Estimates, from a fitted model

For each compound: ML-estimated thermal conductivity k [W/(m K)]; ML-estimated ΔH_f [eV per atom]; ML-estimated highest phonon frequency [cm-1]
F4Se | 1.28 -1.68 756
AgCsI2 | 0.262 -1.07 120
Ba0.7Sr0.3F2 | 3.11 -4.19 311
In4GaSbAs4 | 4.87 -0.26 239
Y0.39Eu0.61Pd3S4 | 2.11 -0.98 383
Zr1.12Ni0.245Sb0.9Ir0.735 | 5.7 -0.97 241
H2O2Sr (P-3m1) | 8.5 -2.01 3948
As3BiO12Pb3 | 1.10 -1.43 866
Bi2YbZn2 (P-3m1) | 1.92 -0.41 165
Ga2S6SiSn | 1.11 -0.78 585
NiSbAu | 30.4 -0.17 208
As2CdCr | 3.45 -0.22 283
AgNaP2S4 | 0.94 -0.48 548
Br5Sb | 0.79 -0.47 270
Al2ClLaO4 | 4.20 -3.40 832
Sr3Si2Fe1.5Ga4.5O16 | 1.89 -2.65 999